Surrogate-model predictions

formula  symmetry  system  functional  remark  ε(+5/+4) − E_v [eV]
monoclinic HfO2  P21/c, monoclinic  Hf–Cu defect pair (Hf_i–Cu_i)  ML-predicted DFT-HSE06  shallow levels aren't counted  3.26